{"compound": "Ni₃Ge in contact with InAs (001)", "method": "ML-r²SCAN", "interface energy [J/m²]": 1.04}
{"compound": "ScB₁₂ in contact with CdS (0001̄)", "method": "ML-r²SCAN", "interface energy [J/m²]": 0.88}
{"compound": "CoAl in contact with GaSb (001)", "method": "ML-r²SCAN", "interface energy [J/m²]": 1.34}
{"compound": "PtSn₄ in contact with AlGaN₂ (101̄0)", "method": "ML-r²SCAN", "interface energy [J/m²]": 1.64}
{"compound": "ZrRu in contact with InGaP₂ (110)", "method": "ML-r²SCAN", "interface energy [J/m²]": 0.31}
{"compound": "ScPt on GaAs(110)", "method": "ML-r²SCAN", "interface energy [J/m²]": 0.35}
{"compound": "LaIr5 on 3C-SiC(001)", "method": "ML-r²SCAN", "interface energy [J/m²]": 0.60}
{"compound": "Be₅Au in contact with AlGaN₂ (101̄0)", "method": "ML-r²SCAN", "interface energy [J/m²]": -0.24}
{"compound": "VB₂ in contact with AlN (101̄0)", "method": "ML-r²SCAN", "interface energy [J/m²]": 2.78}
{"compound": "TaSi₂ in contact with β-Ga₂O₃ (100)", "method": "ML-r²SCAN", "interface energy [J/m²]": 1.13}
{"compound": "ScGa in contact with diamond (001)", "method": "ML-r²SCAN", "interface energy [J/m²]": 2.95}
{"compound": "IrSi on ZnTe(110)", "method": "ML-r²SCAN", "interface energy [J/m²]": 1.49}
{"compound": "Zr₃Ir in contact with SiGe (001)", "method": "ML-r²SCAN", "interface energy [J/m²]": -0.43}
{"compound": "Lu₃Si₅ in contact with GaP (001)", "method": "ML-r²SCAN", "interface energy [J/m²]": 0.04}
{"compound": "ZrNi₂Si₂ in contact with InP (001)", "method": "ML-r²SCAN", "interface energy [J/m²]": 0.62}
{"compound": "V₃Rh in contact with InAs (110)", "method": "ML-r²SCAN", "interface energy [J/m²]": 0.99}
{"compound": "Zr₂Pd in contact with GaAs (110)", "method": "ML-r²SCAN", "interface energy [J/m²]": -0.25}
{"compound": "LaSi₂ in contact with In₂AsP (001)", "method": "ML-r²SCAN", "interface energy [J/m²]": -0.43}
{"compound": "Mn₃GaC in contact with SiGe (110)", "method": "ML-r²SCAN", "interface energy [J/m²]": 1.96}
{"compound": "VPd₃ in contact with InAlP₂ (110)", "method": "ML-r²SCAN", "interface energy [J/m²]": 0.04}
{"compound": "Au₃Zn in contact with In₂AsP (110)", "method": "ML-r²SCAN", "interface energy [J/m²]": 0.47}
{"compound": "TiB2 on AlP(001)", "method": "ML-r²SCAN", "interface energy [J/m²]": 2.13}
{"compound": "CoGa in contact with β-Ga₂O₃ (001)", "method": "ML-r²SCAN", "interface energy [J/m²]": 1.25}
{"compound": "VFe in contact with β-Ga₂O₃ (100)", "method": "ML-r²SCAN", "interface energy [J/m²]": 0.21}